Machine-learning estimates, not calculations

* YOF (R-3m), Cd migration by the vacancy mechanism, rhombohedral, on Y's site, paired with a vacancy of Y, charge -4: ML-r2SCAN migration barrier 2.8 eV
* c-In2O3, phosphorus–cobalt complex (P_In–Co_i): ML-HSE06 (remark: shallow levels aren't counted) trap level Et − Ev (+2/+1) 2.13 eV